These calculated values have been blurred a little, so none is exact

With approximate HSE06, we obtain for a complex of a missing Si atom and an interstitial Li atom in quartz (SiO2) (P3221, #154) (remark: the host may rearrange around v_Si–Li_i(-1)) a (-1/-2) double acceptor level above the valence band of 4.35 eV.
With approximate HSE06, we obtain for a complex of a S substitutional and a Sb substitutional in diamond cubic Si a pair binding energy (energy cost of separating the pair) for (S_Si-Sb_Si)× from S_Si× + Sb_Si• + e⁻ of 1.06 eV.
With approximate HSE06, we obtain for Si on Y's site next to a vacancy of O in cubic Y2O3 (Ia-3) (remark: some electrons of Si_Y(-2) may be the host's own) a pair binding energy (energy cost of separating the pair) for (Si_Y-v_O)′′′ from Si_Y′′ + v_O′ of 1.73 eV.
Calculations on Sn on Hf's site next to Y on Hf's site in monoclinic HfO2 (P21/c) with approximate HSE06 yield a (+1/0) donor level above the valence band of 0.31 eV.